Task: estimate the ML-DFT (r2SCAN) result for Ti2Rh9Zn (P4/mmm).
Answer: resistivity ρ at 300 K 23.5 μΩ-cm

Q: What does ML-DFT (r2SCAN) give for AgSN3 (P2_1/c)?
A: The total (electronic + ionic) dielectric constant is 8.0.

Q: What does ML-r2SCAN+rVV10 with HSE06 band edges give for dinickel silicide (100) (Pnma)/CaZn2P2(10-11) (P-3m1) (remark: this method failed a lab check)?
A: The n-type Schottky barrier is 0.93 eV.

Q: What does ML-DFT (r2SCAN) give for Al2O3-ZrO2 glass (43.8 mol% ZrO2, balance Al2O3) (remark: a learned potential made the glass)?
A: The static dielectric constant is 12.7.

Task: estimate the ML-DFT (r2SCAN) result for a film of HfIr on a-Al2O3, with 4.5 interfacial O atoms per nm² (remark: a learned potential made the glass).
Answer: work per unit area to separate the interface without relaxation 3.43 J/m^2

Q: What does ML-r2SCAN+rVV10 with HSE06 band edges give for a film of BST50(110) (I4mm) [perovskite (100)] on tantalum(V) nitride (110) (Cmcm)?
A: The valence band offset (BaSrTi2O6 relative to Ta3N5) is -1.60 eV.

Q: What does ML-r2SCAN+U give for Rb5CdNi4F15 (P63/mmc)?
A: The conduction-band effective mass is 7.8 m_e.

Task: estimate the ML-r2SCAN+rVV10 result for BrF5 (bromine pentafluoride) (Cmc2_1).
Answer: effective mass of holes 3.9 m_e

Q: What does ML-DFT (r2SCAN) give for the TiGe3N5 (0001) surface (P6_3/mmc)?
A: The γ_surf is 0.04 J/m^2.

Task: estimate the ML-r2SCAN+rVV10 result for Ge0.78Nb0.22O2.11 glass (remark: a learned potential made the glass).
Answer: ρ 3.73 g/cm³

Task: estimate the ML-r2SCAN, quasi-harmonic to first order result for Ga12Si5C12 (P63mc).
Answer: αV/3 at 300 K (r2SCAN) 5.2 10⁻⁶/K

Q: What does ML-r2SCAN+U give for PbMnWO6 (P312) (at 300 K)?
A: The isotopically pure lattice thermal conductivity is 2.70 W m-1 K-1.